Predictions of a model fitted to DFT for materials that may not exist.

ML-r2SCAN run on AlV5ZnMo5C4 (space group Pmc21) finished: absorptive part of the interband relative permittivity at 1 eV = 46.8
ML-r2SCAN+rVV10 run on SrLa4Se5 (space group I4/mmm) finished: elastic stiffness C44 = 19.4 GPa